Learned estimates of DFT results for real and hypothetical materials.

C8H18Cu2Cl2N2 (P21/c) by ML-r2SCAN+rVV10 => formation energy -0.22 eV/atom